Estimated by a model fitted to DFT

crystal	theory	remark	work of separation [J/m²]
BAs(111)B [F-43m] covered by Ag2MoO4(111) [Fd-3m]	estimated r²SCAN+rVV10	-	1.6
Pm-3m SrTl(110) on Pm-3m ScAl3(110)	estimated r²SCAN+rVV10	-	1.8
MoS2(0001) [R3m] covered by Pd(111) [Fm-3m]	estimated r²SCAN+rVV10	this method failed a lab check: work of separation	1.5
Al(001)/matlockite-type LaOCl(001)	estimated r²SCAN+rVV10	this method failed a lab check: a work of adhesion's change between two substrates	0.3
GeAsSe(001) [Pnna] covered by BiGaO3(100) [Pcca]	estimated r²SCAN+rVV10	-	0.4
In(101) on ScN(001) (rock salt structure)	estimated r²SCAN+rVV10	this method failed its lab check	0.9
ZnIn2Te4(100) [I-4] covered by Zn2SnO4(001) [Imma] [spinel (100)]	estimated r²SCAN+rVV10	-	0.7
BiInO3(010) [Pna21] covered by LaInO3(100) [Pnma]	estimated r²SCAN+rVV10	-	2.2
NbIr3(100) [Pm-3m] covered by PrHg(111) [Pm-3m]	estimated r²SCAN+rVV10	-	3.7
RuGe(100) [P213] covered by TaN(100) [Fm-3m]	estimated r²SCAN+rVV10	this method failed a lab check: work of separation	3
NbBO4(100) [I41/amd] covered by CaAg(001) [Cmcm]	estimated r²SCAN+rVV10	this method failed a lab check: work of separation	1.8
Na2S(111) [Fm-3m] covered by W(111) [Im-3m]	estimated r²SCAN+rVV10	this method failed a lab check: work of separation	1.6
ZrO2(001) [P42/nmc] covered by B(10-11) [R-3m]	estimated r²SCAN+rVV10	-	2.7
SrSe(100) [Fm-3m] covered by AgGaSe2(101) [I-42d]	estimated r²SCAN+rVV10	-	0.4
HfO2(100) [Pca21] covered by Ir3Si(001) [I4/mcm]	estimated r²SCAN+rVV10	this method failed a lab check: work of separation	1.9
Ni(111) [Fm-3m] covered by PdAs2(110) [Pa-3]	estimated r²SCAN+rVV10	-	2.7
RuIn3(101) [P42/mnm] covered by RhTe(10-10) [P63/mmc]	estimated r²SCAN+rVV10	this method failed a lab check: work of separation	1.9
Ag(110) [Fm-3m] covered by PtSi(011) [Pnma]	estimated r²SCAN+rVV10	-	2
PtS(112) [P42/mmc] covered by Ag(110) [Fm-3m]	estimated r²SCAN+rVV10	this method failed a lab check: work of separation	1.6
Au(111) [Fm-3m] covered by ThRh3(111) [Pm-3m]	estimated r²SCAN+rVV10	-	3.2
Pb(001)/TiO2(001) (brookite type)	estimated r²SCAN+rVV10	this method failed a lab check: a work of adhesion's change between two substrates	0.4
Pm-3m HfIr3(100) on R-3 BaSnF6(01-12)	estimated r²SCAN+rVV10	this method failed a lab check: work of separation	1.8
Pm-3m TaIr3(100) on R-3m NaTmS2(10-14)	estimated r²SCAN+rVV10	this method failed a lab check: work of separation	2.3
YZn(111) [Pm-3m] covered by ScNi2(111) [Fd-3m]	estimated r²SCAN+rVV10	-	3.7